According to ML-HSE06, Ca_Cd in Cu2CdSiTe2Se2 in Fmm2 (remark: further charges may be stable) has a transition level above valence band (0/-1) of 1.5 eV.